# ML estimates for known or invented materials (not simulated directly)

[ML-r2SCAN with HSE06 band edges] CdSiO₃ (space group No. 15), native Cd interstitial, growth conditions most conducive to defect formation (remark: further charges may be stable): formation energy with Fermi level at valence band top (charge 0) = 3.98 eV
[ML-r2SCAN with HSE06 band edges] LaAl₃Si₃ (space group No. 194), Al-on-La antisite, growth conditions most conducive to defect formation (remark: further charges may be stable): formation energy with Fermi level at valence band top (charge 0) = 1.62 eV
[ML-r2SCAN with HSE06 band edges] YBS₃O₁₂ (space group No. 15), Si-for-B substitution, growth conditions most conducive to defect formation (remark: further charges may be stable): formation energy with Fermi level at valence band top (charge 0) = 3.21 eV
[ML-r2SCAN with HSE06 band edges] Cu2CdSnSe2S2 (space group C2), Sm on Cd's site, in the growth that favours it most (remark: further charges may be stable): formation energy with Fermi level at valence band top (charge 0) = 1.71 eV
[ML-r2SCAN+rVV10 with HSE06 band edges] RbKTe (space group No. 62), Rb-on-K antisite, growth conditions most conducive to defect formation (remark: further charges may be stable): formation energy with Fermi level at valence band top (charge 0) = 0.01 eV
[ML-r2SCAN+rVV10 with HSE06 band edges] Mg3Te2Se (space group Cc), Fe on Mg's site, in the growth that favours it most (remark: further charges may be stable): formation energy with Fermi level at valence band top (charge 0) = 0.53 eV
[ML-r2SCAN with HSE06 band edges] IrSbTe (space group No. 198), F-for-Te substitution, growth conditions most conducive to defect formation (remark: further charges may be stable): formation energy with Fermi level at valence band top (charge 0) = 2.71 eV
[ML-r2SCAN with HSE06 band edges] RuPSe (space group No. 14), I-for-Se substitution, growth conditions most conducive to defect formation (remark: further charges may be stable): formation energy with Fermi level at valence band top (charge 0) = 2.79 eV